crystal, symmetry, theory, T_vis of a 10 nm film [%]
Ba₂CaAg₆, "P6/mmm, hexagonal", ML-r²SCAN, 40.2
SrIn₂AgZn, "I4mm, tetragonal", ML-r²SCAN, 28.5
MgSi4, P3121, ML-r²SCAN, 19.8
Ca₅Pd₂In, "I4/mcm, tetragonal", ML-r²SCAN, 39.0
Zn3Ir2Os3Rh2, R-3, ML-r²SCAN, 10.7
Ti₃NbMo, "C2/m, monoclinic", ML-r²SCAN, 19.7
Pt₇ZnSi₂, "P3m1, trigonal", ML-r²SCAN, 21.5
Nb₂VBe, "P4/mmm, tetragonal", ML-r²SCAN, 18.0